Machine-learning estimates, not calculations

With estimated r²SCAN+rVV10, we obtain for a SrMg₂Bi₂(0001)/Sr₃V₂O₈(0001) junction a work of separation of 0.83 J/m².

Calculations on a CdP₂(100)/orthorhombic BiVO₄(010) junction with estimated r²SCAN+rVV10 yield a work of separation of 0.77 J/m².

With estimated r²SCAN+rVV10, we obtain for a TiSi₂(021) [Cmcm]/SrCN₂(112̄0) junction (remark: this method failed a lab check: work of separation) a work of separation of 0.94 J/m².

With estimated r²SCAN+rVV10, we obtain for a Hf₃Si₂(100)/NbPd₃(001) junction a work of separation of 4.2 J/m².

Calculations on a NaHoS₂(101̄4)/LiF(100) junction with estimated r²SCAN+rVV10 yield a work of separation of 0.45 J/m².

Calculations on Fm-3m Cs2GeF6(110) on R-3m RbYS2(10-14) with estimated r²SCAN+rVV10 yield a work of separation of 0.39 J/m².

With estimated r²SCAN+rVV10, we obtain for a Ta₂Se₃(101̄)/GeAsSe(001) junction (remark: this method failed a lab check: work of separation) a work of separation of 0.28 J/m².

With estimated r²SCAN+rVV10, we obtain for I4/mmm Sr3Ti2O7(001) on Fd-3m Ge(110) a work of separation of 0.77 J/m².

Calculations on Pnma Cr3C2(001) on Cmcm HfGe2(021) with estimated r²SCAN+rVV10 yield a work of separation of 3.26 J/m².

With estimated r²SCAN+rVV10, we obtain for a ThNi₂(101̄1)/Ti(0001) junction a work of separation of 3.71 J/m².

Calculations on a LaTe(100)/V₃S(110) junction with estimated r²SCAN+rVV10 yield a work of separation of 1.38 J/m².

With estimated r²SCAN+rVV10, we obtain for an Au(110)/MgB₂(101̄1) junction a work of separation of 2.35 J/m².

Calculations on a LaSb(100)/LuPd(110) junction with estimated r²SCAN+rVV10 yield a work of separation of 1.51 J/m².

Calculations on I4/mcm Mo5Ge3(110) on R-3m BaTiF6(10-10) with estimated r²SCAN+rVV10 (remark: this method failed a lab check: work of separation) yield a work of separation of 0.75 J/m².

Calculations on Ca(001) on NaCl(110) with estimated r²SCAN+rVV10 (remark: this method failed a lab check: a work of adhesion's change between two substrates) yield a work of separation of 0.51 J/m².

With estimated r²SCAN+rVV10, we obtain for Ag(111) on corundum-type In₂O₃(0001) (remark: this method failed a lab check: a work of adhesion's change between two substrates) a work of separation of 1.21 J/m².